formula, space group, functional, result
MoPbO4, P21/c, ML-r²SCAN+U+rVV10 and HSE06, ε∞ 4.4
PtCa, P63/mmc, ML-DFT-r2SCAN, resistivity ρ at 300 K 13 uOhm cm
Ra2F5, R-3m, ML-r²SCAN+rVV10, modulus of rigidity (G) 24 GPa
W3IrC3, Cmcm, ML-DFT-r2SCAN, free-carrier plasma frequency 3.9 eV